{"compound": "GaIn2Mg3Y3", "space_group": "#189", "method": "ML-DFT-r2SCAN", "ħω_p [eV]": 2.07}
{"compound": "CaPb3/In2AsP (001) interface", "method": "ML-DFT-r2SCAN", "interfacial energy [J m⁻²]": -0.12}